Surrogate-model predictions for possibly hypothetical materials (not first-principles results)

K4CeBi3Se8 in P-1
functional: ML-r2SCAN+rVV10
separation of the two highest valence bands in the VBM spin channel: 1.223 eV